# Approximate values from a learned model for possibly hypothetical materials (not calculations)

ML-r2SCAN+rVV10 run on orthorhombic lanthanum yttrium arsenide (LaY2As3) (Immm, orthorhombic) finished: bulk modulus B_0 = 79 GPa
ML-r2SCAN run on orthorhombic barium dysprosium aluminum oxide (BaDy2Al4O10) (Pca21, orthorhombic) (remark: 4f levels left out) finished: predicted E_g = 5.02 eV
ML-r2SCAN run on tetragonal magnesium europium indium nitride (Mg2Eu2In2N) (I41/amd, tetragonal), (100) surface finished: surface formation energy = 0.85 J/m²
ML-r2SCAN run on orthorhombic TlCa23Zr3TaO32 (Fmm2, orthorhombic), at 300 K finished: lattice contribution to thermal conductivity in the isotopically pure limit = 3.3 W/mK
ML-r2SCAN+rVV10 run on V (110) on top of B-ended W2B (001) (CuAl2 type) (remark: this method failed a lab check) finished: separation work = 5.80 J/m²
ML-r2SCAN+rVV10 run on 1L α-In2Se3 (octahedral In down) supported on TaS2 finished: work of separation without relaxation = 0.26 J/m²
ML-r2SCAN+rVV10 run on TiN (001) on top of WO3 (001) (monoclinic tungsten trioxide type) (remark: this method failed a lab check) finished: separation work = 1.32 J/m²
ML-r2SCAN run on ZrO2–La3Mg interface (remark: a learned potential made the glass) finished: ideal work of separation with unrelaxed surfaces = 3.57 J/m²